Machine-learning estimates, not calculations

Within estimated HSE06, the Mn_i-Na_i complex in diamond is found to have a binding energy for E_F pinned at the valence band's top of -1.24 eV.

A single Sc atom replacing Hf and the Na_Hf substitutional defect side by side in HfO2 in Pca21 was studied in estimated HSE06 (remark: shallow levels aren't counted), where its transition level above valence band (0/-1) equals 1.01 eV.

Within ML-r2SCAN, the interstitial N atom in the +1 charge state in ZnTe in F-43m (zinc-blende) is found to have an activation energy for migration of 0.88 eV.

Within ML-predicted r2SCAN, Mg migration by the interstitial mechanism in ZrO2 in P42/nmc (tetragonal, charge +2) is found to have a long-range migration barrier of 2.09 eV.